At the ML-r2SCAN level, a dilute solid solution of hafnium in body-centered cubic elemental tantalum shows a heat of solution from its element of 0.5 eV.
At the ML-r2SCAN level, a dilute solid solution of ruthenium in elemental magnesium (I4_1/amd, tetragonal) shows a heat of solution from its element of 0.1 eV.
At the ML-r2SCAN level, a dilute solid solution of tantalum in elemental chromium (Im-3m, cubic) shows a heat of solution from its element of 0.6 eV.
According to ML-r2SCAN, a dilute solid solution of barium in gold has a heat of solution from its element of -0.3 eV.
According to ML-r2SCAN, a dilute Se solute in Fe (P6/mmm) has a heat of solution from its element of 0.8 eV.
According to ML-r2SCAN, a dilute solid solution of sulfur in wolfram has a heat of solution from its element of 2.8 eV.
According to ML-r2SCAN, a dilute solid solution of manganese in copper has a heat of solution from its element of 0.2 eV.
According to ML-r2SCAN+rVV10, a dilute solid solution of iridium in hafnium metal (P6_3/mmc, hexagonal) has a heat of solution from its element of -0.3 eV.
According to ML-r2SCAN, a dilute solid solution of aluminum in columbium has a heat of solution from its element of -0.7 eV.
According to ML-r2SCAN, a dilute W solute in Ti (Fm-3m) has a heat of solution from its element of 0.6 eV.
According to ML-r2SCAN, a dilute solid solution of niobium in metallic silver (P6_3/mmc, hexagonal) has a heat of solution from its element of 1.8 eV.
At the ML-r2SCAN level, a dilute solid solution of ruthenium in zinc metal (I-43m, cubic) shows a heat of solution from its element of -0.1 eV.